Learned estimates of DFT results for known or invented materials (not calculations)

Calculations on BrF3H12Mn14N2 in P2_1, No. 4 with ML-r2SCAN+rVV10 yield a hole mass of 6.6 m_e.
Calculations on In4SiS4 in Pa-3 with ML-r2SCAN+rVV10 yield a hole mass of 1.58 m_e.
Calculations on AsP3Th3 in R-3, No. 148 with ML-HSE06 with spin-orbit coupling where it matters, averaged at 300 K, over all directions yield a mean hole mass in HSE06 of 0.90 mₑ.
Calculations on AgCs2I6Y in Fm-3m, No. 225 with ML-HSE06 with spin-orbit coupling where it matters, averaged at 300 K, over all directions yield a mean hole mass in HSE06 of 0.68 mₑ.
Calculations on NaCuNO4 in P21/c with ML-DFT (r2SCAN) yield a hole mass of 9.5 m_e.
Calculations on EuH6IrNa in F-43m, No. 216 with ML-DFT (r2SCAN) yield a hole mass of 29.7 m_e.
Calculations on Ag2Cl6RbTl in R3, No. 146 with ML-r2SCAN+rVV10 yield a hole mass of 1.82 m_e.
Calculations on In2Ga13RhO24 in P-1 with ML-DFT (r2SCAN) yield a hole mass of 10.1 m_e.
With ML-r2SCAN+rVV10, we obtain for K2Ti(CO3)2·4H2O in P2_1/c, No. 14 a hole mass of 23.6 m_e.
Calculations on MgO6W2 in C2/m, No. 12 with ML-r2SCAN+U yield a hole mass of 4.2 m_e.
Calculations on Y3Si2Ag3HgS11 in Cm with ML-r2SCAN+rVV10 yield a hole mass of 1.46 m_e.
Calculations on Ge7MnO32V8 in Fmm2, No. 42 with ML-r2SCAN+U yield a hole mass of 6.8 m_e.
With ML-DFT (r2SCAN), we obtain for Cu5InLaO10Zn2 in P31c, No. 159 a hole mass of 2.73 m_e.
Calculations on AgBOS in P4/nmm, No. 129 with ML-DFT (r2SCAN) yield a hole mass of 0.65 m_e.
With ML-DFT (r2SCAN), we obtain for Ba2ZnGe2O7 in P-1 a hole mass of 5.5 m_e.
Calculations on AgLuSnTe3 in Cmcm, No. 63 with ML-r2SCAN+rVV10 yield a hole mass of 0.39 m_e.
With ML-r2SCAN+rVV10, we obtain for Cl2H26N2O4PdSi12 in P-1, No. 2 a hole mass of 9.4 m_e.
With ML-r2SCAN+rVV10, we obtain for Ge8H21C4O15 in P2_1/c, No. 14 a hole mass of 8.7 m_e.
Calculations on CaO16Ta6 in Amm2, No. 38 with ML-DFT (r2SCAN) yield a hole mass of 2.45 m_e.
Calculations on GaMgO4Sc in P2/m, No. 10 with ML-DFT (r2SCAN) yield a hole mass of 2.75 m_e.
With ML-r2SCAN+rVV10, we obtain for CsK2Po4Ta in I-42m, No. 121 a hole mass of 0.78 m_e.
Calculations on Ag2F23Li3Sn4 in P312, No. 149 with ML-DFT (r2SCAN) yield a hole mass of 13.4 m_e.
With ML-DFT (r2SCAN), we obtain for CoGaSe3 in Pnma a hole mass of 1.84 m_e.
Calculations on C4HgO14SiZn3 in R-3m, No. 166 with ML-DFT (r2SCAN) yield a hole mass of 2.66 m_e.